Estimated by a model fitted to DFT

AsGa, Fe-Al pair (Fe_{i}–Al_{Ga})
functional: surrogate HSE06
remark: shallow levels aren't counted
(+/0) donor level above the valence band: 0.74 eV

N2OSi2 (Cmc21), S-Cd pair (S_{N}–Cd_{Si})
functional: surrogate HSE06
association energy ((Cd_{Si}–S_{N})× formed from Cd_{Si}′ + S_{N}•, positive means attraction): 1.62 eV

CdTe, diffusion of interstitial B, 1- charge state
functional: ML-predicted HSE06
migration barrier: 0.9 eV

monoclinic O2Zr, Zr-vacancy-assisted migration of Zr-site Be, 6- charge state
functional: ML-estimated r²SCAN
migration barrier: 1.84 eV

zinc-blende SZn, S-vacancy-assisted migration of S-site F, 1+ charge state
functional: estimated r²SCAN
migration barrier: 2.4 eV

ordered Hf0.5Zr0.5O2 (Pc), Fe-Ag pair (Fe_{Zr}–Ag_{Zr}), ordered alloy phase
functional: surrogate HSE06
remark: shallow levels aren't counted
(4-/5-) transition level above the valence band: 3.69 eV

WS2 (P63/mmc), F migration by the interstitial mechanism, bulk 2H, charge +1
functional: ML-r²SCAN
migration barrier: 1.26 eV

wurtzite AlN (P63mc), Be on Al's site next to interstitial Co
functional: ML-predicted HSE06
remark: shallow levels aren't counted
(2+/+) double donor level below the conduction band: 4.74 eV